Rough figures, taken from calculations and perturbed at random

Task: estimate the approximate hybrid DFT (HSE06) result for a F–Ca defect pair (F_i–Ca_Hf) in monoclinic HfO2 in P2_1/c (remark: Ca_Hf–F_i can rearrange into a lower defect; F_i can rearrange into a lower defect).
Answer: complex binding energy (positive means attraction) for Fermi energy at the conduction band edge 0.35 eV